All values below are estimates from a machine-learned model of what the named method would give, not calculations or measurements. Some random noise has been added.

Modelling one B atom in an interstitial position placed at the NiGa-on-Si(111) interface (remark: an idealized interface) with ML-predicted r2SCAN, one finds that the segregation energy is -3.6 eV.
The ML-predicted r2SCAN+rVV10 result for the impurity-modified work of separation of an interface holding H at a dose of 4.3e14 cm^-2 between Pt(001) and SrF2(111) (fluorite structure) (remark: this method failed a lab check: a work of adhesion's change between two substrates) is 0.6 J/m².
In ML-predicted HSE06, the defect-defect binding energy associated with an extra Na atom between lattice sites and one Ag atom in place of a host Si atom side by side in SiC (P63mc) (remark: all defects neutral) is about 3.0 eV.
Our ML-predicted HSE06 estimate of the neutral binding energy (referenced to the two isolated neutral defects, positive if pairing is favoured) for SiGe containing interstitial Hf and the In_Ge substitutional defect as nearest neighbours is 1.7 eV.
The defect-pair binding energy for a pair of adjacent defects in SiGe (F-43m) comprising Bi occupying one Si site and a vacancy left by a missing Si atom (remark: all defects neutral), according to ML-predicted HSE06, is 2.2 eV.
Modelling zircon, ZrSiO4 containing a single Sb atom replacing Zr and Cl occupying one O site as nearest neighbours with ML-predicted HSE06, one finds that the pair binding energy (neutral charge states, negative if unbound) is 1.07 eV.
Applied to C at a site normally held by O in the first coordination shell of an extra Ta atom between lattice sites in polar orthorhombic HfO2, ML-predicted HSE06 gives the neutral-pair binding energy as 5.7 eV.
Within ML-predicted HSE06, the pair stabilization energy (energy saved by combining two neutral defects into a neutral complex) for the nearest-neighbour configuration of the F interstitial and one vanadium atom in place of a host Ge atom in SiGe, ordered as zinc blende (the real alloy is random) comes to 2.2 eV.
What does ML-predicted HSE06 give for the pair stabilization energy (energy saved by combining two neutral defects into a neutral complex) of zinc-blende InP containing one Zr atom in an interstitial position and Ga substituting for In as nearest neighbours? about 0.3 eV.
Question: For a single H interstitial attached to a vacancy decorated with one C on adjacent substitutional sites in Si, what is the sequential binding energy (energy with which the preformed neutral cluster holds one further neutral interstitial) in ML-predicted HSE06? Answer: about 3.19 eV.
[ML-predicted HSE06] The defect binding energy (pair and separate parts all uncharged, positive means bound) for substitutional Nb on the Ge site paired with interstitial F at nearest-neighbour distance in quartz-type GeO2 is about 4.56 eV.
For a vacant site bordered by three Zn and one Sb in substitutional positions in Si, we find the ML-predicted HSE06 total complex binding energy (summed formation energies of the neutral constituents minus that of the neutral cluster) to be 7.7 eV.
The work of adhesion (energy per area to part the interface into relaxed surfaces, leaving the impurity where the energy is lower) for an overlayer of K(110) on FeB-type TiSi(001) with 2.8e14 atoms/cm² of O at the buried interface (remark: this method has passed no lab check, and failed one on pairs that react), according to ML-predicted r2SCAN+rVV10, is 1.2 J/m2.
The ML-predicted r2SCAN number for the relaxed work of separation (impurity left on the energetically preferred surface) of the Pt(001)/rutile-type RuO2(101) boundary decorated with F at a dose of 1.0e15 cm^-2 (remark: not checked against measurements) is 1.5 J/m².
The value we adopt for the ML-predicted r2SCAN relaxed adhesion energy (work per area to split the interface, minimized over which surface keeps the impurity) of the Ni(111)/baddeleyite-type ZrO2(001) junction incorporating 9.9 atoms/nm² of O (remark: not checked against measurements) is about 0.4 J/m².
